crystal, symmetry, theory, remark, result
C2H6CuISe, P21/c, ML-r2SCAN+rVV10, -, formation enthalpy -0.16 eV per atom
amorphous Mg0.37Se0.28S0.27Sb0.08, -, ML-r2SCAN+rVV10, a learned potential made the glass, ΔEf -1.08 eV per atom
RbSbTe2(10-14) surface, R-3m, ML-DFT (r2SCAN), -, valence band maximum below the vacuum level 4.36 eV
I4/mcm SrS2(112) on Fddd TiGe2(111), -, ML-r2SCAN+rVV10, this method failed a lab check, separation work 0.93 J/m²
tetragonal CuAlSe2(101)/cubic InP(100), -, ML-r2SCAN+rVV10 with HSE06 band edges, -, VBO (CuAlSe2 − InP) -0.17 eV
"junction between La0.5Bi0.5Ga0.5In0.5O3 and BaTi0.75Sn0.25O3, (001) orientation, at the in-plane lattice constant of Ba0.5Pb0.5Sn0.5Ti0.5O3", -, an ML model of a dielectric-dependent hybrid with spin–orbit coupling, this method failed a lab check, VBO (La0.5Bi0.5Ga0.5In0.5O3 − BaSn0.25Ti0.75O3) 0.69 eV
TiS3 monolayer contacted by Ta2Se, -, ML-r2SCAN+rVV10 with HSE06 band edges, this method failed a lab check, ΦBn 0.23 eV
C10H12ClN3O(2 1 3) surface, P-1, ML-DFT (r2SCAN), -, valence band maximum below the vacuum level 5.66 eV